Within ML-r²SCAN+rVV10 with HSE06 band edges, I4/mmm La2BiO2(103) on Fm-3m CdF2(110), fit 2 (remark: this method failed a lab check) is found to have a Schottky barrier to the conduction band of -0.03 eV.
the Mg₆Au₅Sn(010) surface (space group Immm) was studied in ML-r2SCAN meta-GGA, where its r2SCAN-calculated fluorine adsorption energy ΔE_F equals -1.93 eV.
Ni₃P (space group Pm3̄m) was studied in ML-r2SCAN meta-GGA, where its shear modulus of elasticity equals 76 GPa.
Within ML-HSE06 hybrid DFT, ZnScF5·2H2O (space group Imma) is found to have an ion-clamped dielectric constant of 2.11.
Within ML-r²SCAN+rVV10, the ordered Si₂.₅Sn₀.₅Pb(102) surface (space group Pmm2) is found to have an E_vac − E_F of 4.38 eV.
Within ML-r²SCAN+rVV10 with HSE06 band edges, ML MoSSe (Se side down)/CoSi₂(110) (remark: this method failed a lab check) is found to have a Schottky barrier to the conduction band of 0.82 eV.
AlVCrSn (space group F4̄3m) was studied in ML-r²SCAN, quasi-harmonic to first order, where its average linear CTE at 300 K (r2SCAN) equals 15.9 ppm/K.
Within ML-r2SCAN meta-GGA, ordered Cu₂In₀.₅Ga₀.₅ (space group C2/m) is found to have an intraband plasma frequency of 7.39 eV.
the BaO(100)/Ni₂In₃(101̄0) interface, fit 3 was studied in ML-r²SCAN+rVV10 (remark: this method failed a lab check), where its separation work equals 1.04 J/m2.
amorphous Hf59Al20Zr15Ti6 oxide was studied in ML-r²SCAN with HSE06's shift (remark: a learned potential made the glass; this method failed a lab check), where its predicted Tauc-plot optical bandgap equals 4.54 eV.
Within ML-r2SCAN meta-GGA, ordered SrTa₀.₁₂₅Nb₁.₈₇₅O₆ (space group P1) is found to have a shear modulus of elasticity of 58 GPa.
Within ML-r²SCAN+rVV10 with HSE06 band edges, Pm-3m RbHgF3(110) on P-4m2 InGaP2(100) [zincblende (110)] is found to have a valence band discontinuity ΔE_v (positive if higher in RbHgF₃) of -1.62 eV.
Within ML-r²SCAN+rVV10 with HSE06 band edges, Cu₂CdGeTe₄(001) on a Cu₂ZnSiTe₄(001) substrate is found to have a valence band discontinuity ΔE_v (positive if higher in Cu₂CdGeTe₄) of -0.04 eV.
A neutral Mn vacancy in MnFe2NiGe4 (space group R-3m) (Mn-rich) was studied in ML-r2SCAN meta-GGA, where its defect formation energy equals 0.32 eV.
Within ML-r²SCAN+rVV10, Cmcm DyCl3(010) on Fm-3m HfN(100) (remark: this method failed a lab check) is found to have a separation work of 0.78 J/m2.
Within ML-r2SCAN meta-GGA, Mo₃NiPtN (space group P2₁3) is found to have an intraband plasma frequency of 1.40 eV.
Within ML-r2SCAN meta-GGA, Cu₃Au₃Nb₂Se₈ (space group R3m) (temperature: 300) is found to have a r2SCAN-BTE orientationally averaged lattice thermal conductivity at 300 K in the isotopically pure limit of 0.64 W/m·K.
TlCuSbO₄ (space group C2/c) was studied in ML-r2SCAN meta-GGA, where its bulk modulus B equals 52 GPa.
Within ML-r2SCAN meta-GGA, VCr₆Al (space group P4/mmm) is found to have a bulk modulus B of 104 GPa.
amorphous (TiO₂)₀.₅₉(TeO₂)₀.₂₅(ZrO₂)₀.₁₆ was studied in ML-r²SCAN+rVV10 (remark: a learned potential made the glass), where its Young's modulus equals 92 GPa.
Ti₆CN (space group P3̄1c) was studied in ML-r2SCAN meta-GGA, where its bulk resistivity at room temperature equals 207 micro-ohm cm.
TaW6Ti (space group P-1) was studied in ML-r2SCAN meta-GGA, where its formation energy per atom equals -0.06 eV/atom.
Ti3WRu2 (space group P4/mmm) was studied in ML-r2SCAN meta-GGA, where its formation energy per atom equals -0.54 eV/atom.
the Mo₉Ge(100) surface (space group P4/mmm) was studied in ML-RPBE, where its E_ad of H using RPBE equals -0.72 eV.